Neural-network predictions for possibly hypothetical materials:

Calculations on L10 PtMn(112) surface with ML-DFT (r2SCAN) yield a specific surface energy of 2.04 J/m^2.